1. monoclinic AgBSeS (space group Cc, monoclinic), Se vacancy: ML-DFT-HSE06 (remark: further charges may be stable) (0/−) charge transition level above the VBM 1.45 eV
2. rhombohedral KGdO2 (space group R-3m, rhombohedral), substitutional Cl impurity at the O site: ML-DFT-HSE06 (remark: further charges may be stable) (0/−) charge transition level above the VBM 5.34 eV
3. orthorhombic Cs4Hf2TiMoS12 (space group Imm2, orthorhombic), substitutional N impurity at the S site: ML-DFT-HSE06 (remark: further charges may be stable) (0/−) charge transition level above the VBM 0.80 eV
4. orthorhombic IrS2 (iridium disulfide) (space group Pnma, orthorhombic), substitutional As impurity at the S site: ML-DFT-HSE06 (remark: further charges may be stable) (0/−) charge transition level above the VBM 0.01 eV
5. SrMg2As2 (space group P-3m1), Li on Mg's site: ML-DFT-HSE06 (remark: further charges may be stable) (0/−) charge transition level above the VBM 0.04 eV
6. monoclinic Ga4GeO8 (space group C2/m, monoclinic), Ge self-interstitial: ML-DD-RSH-CAM (remark: further charges may be stable) (0/−) charge transition level above the VBM 5.94 eV
7. orthorhombic KCuS (space group Pnma, orthorhombic), substitutional Bi impurity at the S site: ML-r2SCAN+rVV10 with HSE06 band edges (remark: further charges may be stable) (0/−) charge transition level above the VBM 1.84 eV
8. rhombohedral Ca3IrO6 (space group R-3, rhombohedral), substitutional N impurity at the O site: ML-r2SCAN with HSE06 band edges (remark: further charges may be stable) (0/−) charge transition level above the VBM 1.67 eV
9. Si3O3N2 (space group Cmc21), Mg on N's site: ML-r2SCAN with HSE06 band edges (remark: further charges may be stable) (0/−) charge transition level above the VBM 4.31 eV
10. tetragonal ZnAl2SnAs4 (space group I-42m, tetragonal), substitutional Ir impurity at the Al site: ML-r2SCAN+rVV10 with HSE06 band edges (remark: further charges may be stable) (0/−) charge transition level above the VBM 1.07 eV
11. monoclinic PtN2S2 (space group C2/m, monoclinic), substitutional C impurity at the N site: ML-r2SCAN+rVV10 with HSE06 band edges (remark: further charges may be stable) (0/−) charge transition level above the VBM 1.98 eV
12. orthorhombic In2TiO5 (indium titanate) (space group Pnma, orthorhombic), substitutional Ni impurity at the In site: ML-DFT-HSE06 (remark: further charges may be stable) (0/−) charge transition level above the VBM 1.27 eV